Rough figures, taken from calculations and perturbed at random.

With the approximate r2SCAN+rVV10 functional, the work of interfacial separation for P63/mmc Ta2GaC(0001) on Pnma Sr2Ge(100) (remark: this method failed a lab check: work of separation) works out to about 1.26 J m⁻².
In approximate HSE06 hybrid DFT, the association energy for Fermi level at the host's own trapped hole's level (> 0 is attractive) associated with the F self-interstitial neighboring O replacing F in fluorite CaF2 (remark: O_F–F_i(+2) has rearranged away from the named sites; the host may rearrange around O_F(+2); the host may rearrange around F_i(+1)) is 0.7 eV.
Here the association energy for Au(Si)^× + F(i)′ -> (Au(Si)-F(i))′ (> 0 is attractive) for a F interstitial neighboring Au on a lattice site in Si-I is given by approximate r2SCAN meta-GGA as about 0.5 eV.
The approximate r2SCAN meta-GGA number for the unrelaxed work of adhesion of the amorphous HfO2–crystalline Tc interface, with 7 interfacial O atoms per nm² (remark: a learned potential made the glass) is about 2.26 J m⁻².
The entry for the O self-interstitial neighboring Al replacing Y in C-type Y2O3 records the approximate r2SCAN meta-GGA association energy for Al(Y)^× + O(i)′′ -> (Al(Y)-O(i))′′ (> 0 is attractive) as 0.3 eV.
